Surrogate-model predictions

With estimated r2SCAN+rVV10, we obtain for NbGe2(10-10) with a Nb3Se4(10-10) overlayer a W_sep of 2.14 J/m^2.

With estimated r2SCAN+rVV10, we obtain for DyH2(110) with a ZrB12(110) overlayer a W_sep of 3.29 J/m^2.

Calculations on F-43m CdSe(110) on P-3m1 CaMg2N2(0001) with estimated r2SCAN+rVV10 yield a W_sep of 0.65 J/m^2.

With estimated r2SCAN+rVV10, we obtain for Na2PtO2(010) with a V3S(110) overlayer (remark: this method failed a lab check: work of separation) a W_sep of 1.67 J/m^2.

Calculations on I4/m Ta4N5(100) on I4/mmm SnF4(001) with estimated r2SCAN+rVV10 (remark: this method failed a lab check: work of separation) yield a W_sep of 2.45 J/m^2.

With estimated r2SCAN+rVV10, we obtain for SnSe(010) [Cmcm] with an AlSb(110) overlayer a W_sep of 0.43 J/m^2.

Calculations on Nb(110) with a NbTe2(20-1) overlayer with estimated r2SCAN+rVV10 yield a W_sep of 1.98 J/m^2.

Calculations on Fm-3m LaTe(100) on P6/mmm NbAu2(10-10) with estimated r2SCAN+rVV10 yield a W_sep of 2.43 J/m^2.

Calculations on Cu(100) with an Ag(111) overlayer with estimated r2SCAN+rVV10 yield a W_sep of 2.79 J/m^2.

Calculations on LaP(100) with a CaS(100) overlayer with estimated r2SCAN+rVV10 yield a W_sep of 0.47 J/m^2.

With estimated r2SCAN+rVV10, we obtain for BaS(100) with a RuAl(100) overlayer (remark: this method failed a lab check: work of separation) a W_sep of 1.81 J/m^2.

With estimated r2SCAN+rVV10, we obtain for ZnAl2Se4(100) with a ZrSi2(010) overlayer (remark: this method failed a lab check: work of separation) a W_sep of 1.13 J/m^2.

With estimated r2SCAN+rVV10, we obtain for R-3m RbTmS2(10-14) on R-3m Sr2NI(10-14) a W_sep of 1.06 J/m^2.

Calculations on the Ce(111)–CaWO4(112) (scheelite type) interface with estimated r2SCAN+rVV10 (remark: this method failed a lab check: a work of adhesion's change between two substrates) yield a W_sep of 1.4 J/m^2.

With estimated r2SCAN+rVV10, we obtain for RbLuSe2(0001) with a RbTbSe2(0001) overlayer a W_sep of 1.24 J/m^2.

Calculations on MgPSe3(0001) with a Li2S(111) overlayer with estimated r2SCAN+rVV10 yield a W_sep of 0.25 J/m^2.

Calculations on Aea2 Si2CN4(100) on Fm-3m Tl2PtCl6(100) with estimated r2SCAN+rVV10 yield a W_sep of 0.38 J/m^2.

With estimated r2SCAN+rVV10, we obtain for TaN(10-10) [P-6m2] with a V5Si3(100) overlayer a W_sep of 3.75 J/m^2.

Calculations on Ti2O(0001) with a LiPb(11-20) overlayer with estimated r2SCAN+rVV10 yield a W_sep of 2.16 J/m^2.

With estimated r2SCAN+rVV10, we obtain for TmMg(110) with an IrGe4(0001) overlayer a W_sep of 2.98 J/m^2.

Calculations on NbC(100) with a HfSiS(001) overlayer with estimated r2SCAN+rVV10 yield a W_sep of 0.7 J/m^2.

With estimated r2SCAN+rVV10, we obtain for CdSnAs2(110) with an AgInSe2(110) overlayer a W_sep of 1.07 J/m^2.

Calculations on CuAu(101) on YAlO3(100) (orthorhombic perovskite structure) with estimated r2SCAN+rVV10 (remark: this method failed a lab check: a work of adhesion's change between two substrates) yield a W_sep of 1.08 J/m^2.

With estimated r2SCAN+rVV10, we obtain for W5Si3(101) with a Li(110) overlayer a W_sep of 2.25 J/m^2.

Calculations on TiAl(101) with a LaGa2(10-11) overlayer with estimated r2SCAN+rVV10 yield a W_sep of 2.33 J/m^2.

Calculations on Fm-3m Ir(111) on P4/nmm NdOCl(001) with estimated r2SCAN+rVV10 (remark: this method failed a lab check: work of separation) yield a W_sep of 0.51 J/m^2.

Calculations on MnO(100) with an Ag(100) overlayer with estimated r2SCAN+rVV10 (remark: this method failed a lab check: work of separation) yield a W_sep of 1.06 J/m^2.

With estimated r2SCAN+rVV10, we obtain for TiAl(101) on NiGe(011) (MnP structure) (remark: this method has passed no lab check, and failed one on pairs that react) a W_sep of 2.61 J/m^2.

Calculations on Pnma YFeO3(110) on P63mc GaN(10-10) with estimated r2SCAN+rVV10 yield a W_sep of 2.17 J/m^2.

Calculations on ScB2(0001) with a PtGe(001) overlayer with estimated r2SCAN+rVV10 yield a W_sep of 3.39 J/m^2.

With estimated r2SCAN+rVV10, we obtain for SrS2(112) with a Fe3O4(110) overlayer (remark: this method failed a lab check: work of separation) a W_sep of 1.29 J/m^2.

Calculations on MoSe2(0001) with a FeAl6(100) overlayer with estimated r2SCAN+rVV10 (remark: this method failed a lab check: work of separation) yield a W_sep of 0.57 J/m^2.